Estimates, from a fitted model

Columns: ML-estimated volume per atom [Å³]; ML-estimated ΔH_f [eV/at.]
NaNpAu5O12F: 14.0, -0.91
CePu4Ni3: 21, -0.28
NpC2Ru3: 12.9, -0.21
KNpH2SO7 [C2/c]: 13.2, -2.02
Li3U7P4.3As0.7O35: 14.8, -2.89
U2H2SO10 [P2_1/c]: 14.0, -2.34
Eu2Pu3Cd2Ir18: 17.2, -0.39
TbUTe: 28, -0.97
URb2Ag2S4: 26, -1.21
H8K3O24U4V5: 12.5, -2.47
Li3PaF8: 11.5, -3.62
BaUPO6Cl: 17.0, -3.05
Pt3Th: 18.4, -1.05
C2CoU2: 14.1, -0.38
PuOs2S6 [P2_1/c]: 18.5, -0.87
HgNpSe3 [Cmcm]: 26, -1.08